Source of all values: a machine-learned model estimating the named method's output, not calculations or measurements. Some random noise has been added.

The value we adopt for the ML-predicted HSE06 neutral binding energy (referenced to the two isolated neutral defects, positive if pairing is favoured) of the Te-on-O substitution and an interstitial Sc atom side by side in TiO2 (I41/amd) is about 0.6 eV.
For a system consisting of one Se atom in place of a host O atom paired with F substituting for O at nearest-neighbour distance in monoclinic ZrO2 (remark: all defects neutral), the ML-predicted HSE06 binding energy is 0.77 eV.
Note that the ML-predicted HSE06 defect-pair binding energy for a pair of adjacent defects in SiGe (F-43m) comprising the Na_i defect and the Cu_i defect (remark: all defects neutral) is 0.9 eV.
The table lists the ML-predicted r2SCAN interfacial work of separation (both surfaces relaxed, impurity retained by the one that binds it more strongly) for Au(001) deposited over a sheet density of 1.0e15 H atoms per cm² on lithium metasilicate-type Li2SiO3(100) (remark: not checked against measurements) as 0.0 J/m².
For the Br_N substitutional defect directly beside interstitial Cu in BN (F-43m), the pair binding energy (energy of the isolated neutral defects minus that of the neutral pair) at the ML-predicted HSE06 level of theory is 1.0 eV.
The ML-predicted HSE06 functional places the pair stabilization energy (energy saved by combining two neutral defects into a neutral complex) for S on the Ge sublattice and an extra Nb atom between lattice sites side by side in Ge at 1.7 eV.
For an interstitial Fe atom at the interface between amorphous Hf0.7Al0.3O1.59N0.18 and SiGe(001) (remark: an idealized interface; a learned potential made the glass), ML-predicted r2SCAN gives the segregation energy (final minus initial energy as the dopant leaves the semiconductor interior for the best interface site) as 0.09 eV.
The ML-predicted r2SCAN prediction for the dopant segregation energy (positive if the dopant prefers the semiconductor interior to every interface site) of Ge on a host lattice site at an interface site in the Pt/Si(111) stack (remark: an idealized interface) is -0.3 eV.
